# Estimates from a network trained on simulations for materials that may not exist

Sr21Li7GaCu3Pd7 [R3m] was studied in ML-r2SCAN, from the Fermi surface, where its mean plasma frequency equals 1.84 eV.

Within ML-r2SCAN+rVV10, C2H5ClN6HgS [#14] is found to have a formation enthalpy of -0.06 eV per atom.

Within ML-r²SCAN, Ag2Hf3Mo6 [#12] is found to have an estimated energy band gap of 0.00 eV.

Ac5H6HgN3O2 [#43] was studied in ML-r2SCAN+rVV10, where its hole mass equals 1.97 m₀.

Within an ML model of a dielectric-dependent hybrid + SOC, a β-Al0.5In0.5GaO3/β-Ga2O3 heterostructure on a (−201) β-AlGaO3 substrate (remark: this method failed a lab check) is found to have a band offset CBM(β-Ga2O3) − CBM(β-Al0.5In0.5GaO3) of 0.01 eV.

Within ML-r²SCAN, Sr2CaFe2Co4Sn6 [#42] is found to have a rigidity modulus of 35.0 GPa.

the Y4Al2O9(1 1 -1) surface [#14] was studied in an ML model of the study of adsorption in HSE06+D4 (starting from r2SCAN's structures), where its fluorine adsorption energy E_ads at the HSE06-D4 level equals -0.58 eV.

Sc2Al2O5 [#198] was studied in ML-r²SCAN, where its rigidity modulus equals 64 GPa.